Surrogate-model predictions

Within ML-predicted hybrid DFT (HSE06), the In_B-V_B complex in h-boron nitride (P6_3/mmc) (remark: shallow levels aren't counted) is found to have an E(3−/2−) - E_VBM of 4.97 eV.

The Al_Zn-Sr_In complex in IGZO (P2/m) (ordered arrangement of the alloy atoms) was studied in estimated hybrid DFT (HSE06) (remark: shallow levels aren't counted), where its E(0/+) - E_VBM equals 0.18 eV.

Within ML-predicted hybrid DFT (HSE06), a defect pair of a nitrogen monovacancy and a vanadium interstitial defect in β-silicon nitride (remark: shallow levels aren't counted) is found to have an E(−/0) - E_VBM of 3.9 eV.

The Mg_Ge-Sn_Ge complex in alpha-quartz germania was studied in estimated hybrid DFT (HSE06) (remark: shallow levels aren't counted), where its E(2−/−) - E_VBM equals 3.07 eV.

The Zn_In-V_O complex in c-indium(III) oxide was studied in ML-hybrid DFT (HSE06) (remark: shallow levels aren't counted), where its E(+/2+) - E_VBM equals 0.22 eV.

Within ML-hybrid DFT (HSE06), As on N's site next to Zn on Al's site in wurtzite AlN (P63mc) (remark: shallow levels aren't counted) is found to have an E(+/2+) - E_VBM of 1.08 eV.

The As_Si-Li_i complex in zinc blende SiGe (ordered arrangement of the alloy atoms) was studied in surrogate hybrid DFT (HSE06) (remark: shallow levels aren't counted), where its E(0/2+) - E_VBM equals 0.84 eV.

The Ca_Zr-Cu_i complex in monoclinic zirconium dioxide (P2_1/c) was studied in estimated hybrid DFT (HSE06) (remark: shallow levels aren't counted), where its E(0/+) - E_VBM equals 0.94 eV.

Within estimated hybrid DFT (HSE06), the C_O-V_O complex in theta-aluminum oxide (remark: shallow levels aren't counted) is found to have an E(0/+) - E_VBM of 3.35 eV.

The As_O-Zn_Y complex in cubic yttria (Ia-3) was studied in ML-hybrid DFT (HSE06) (remark: shallow levels aren't counted), where its E(+/2+) - E_VBM equals 2.44 eV.

The Ti_Si-K_i complex in 4H-silicon carbide was studied in ML-predicted hybrid DFT (HSE06) (remark: shallow levels aren't counted), where its E(0/+) - E_VBM equals 2.45 eV.

Within ML-predicted hybrid DFT (HSE06), the Fe_Zn-Ta_Zn complex in zinc oxide (remark: shallow levels aren't counted) is found to have an E(+/2+) - E_VBM of 2.24 eV.